Estimated by a model fitted to DFT

| crystal | symmetry | system | functional | result |
|---|---|---|---|---|
| InGaZnO4 | P2/m | nearest-neighbor pair of nitrogen substituting for oxygen and a beryllium atom occupying an indium site, an ordered alloy | estimated HSE06 | complex binding energy, Be_In(-1) + N_O(-1) → Be_In–N_O(-2) -0.58 eV |
| rutile SnO2 | - | Ga occupying one O site immediately neighbouring the Li-on-Sn substitution | ML-HSE06 | binding energy of the +4 complex 6.07 eV |
| B4 ZnO | - | Al on Zn's site next to interstitial Na | ML-HSE06 | pair binding energy at total charge +2 -0.55 eV |
| alpha-quartz GeO2 | - | nearest-neighbor pair of substitutional lithium on the germanium sublattice and aluminum replacing a germanium atom | ML-estimated HSE06 | complex binding energy with E_F at the conduction band's bottom -2.08 eV |
| diamond-cubic Ge | Fd-3m | first-neighbour pair formed by one B atom in place of a host Ge atom and one Sb atom in place of a host Ge atom | ML-HSE06 | binding energy at E_F = mid-gap 0.34 eV |
| o-HfO2 | Pca21 | La at a Hf site next to a K atom at an interstitial site | ML-estimated HSE06 | fixed-charge binding energy (q = -2) 0.34 eV |
| bixbyite In2O3 | - | nearest-neighbour configuration of a single Al atom replacing In and an interstitial H atom | ML-estimated HSE06 | binding energy for all-neutral constituents 0.23 eV |
| α-Al2O3 | - | Y substituting for Al as a nearest neighbour of Fe on the Al sublattice | ML-estimated HSE06 | binding energy associated with Fe_Al(0) + Y_Al(0) → Fe_Al–Y_Al(0) 0.17 eV |
| 2H-MoS2 | P63/mmc | Ga occupying one Mo site directly beside B at a site normally held by Mo | surrogate HSE06 | binding energy associated with B_Mo(-1) + Ga_Mo(-2) → B_Mo–Ga_Mo(-3) -0.12 eV |
| hexagonal La2O3 | - | H_i interstitial next to a Mn interstitial | ML-predicted HSE06 | charge-conserving binding energy for H_i(-1) + Mn_i(+1) → H_i–Mn_i(0) 0.67 eV |
| beta-Ga2O3 | C2/m | complex of a Na_Ga substitution and a C atom at an interstitial site | ML-estimated HSE06 | energy released by the reaction Na_Ga(-2) + C_i(0) → Na_Ga–C_i(-2) 0.59 eV |
| silicon | - | Pd_Si-Mn_i pair | ML-HSE06 | binding energy of the pair in charge state +2 0.93 eV |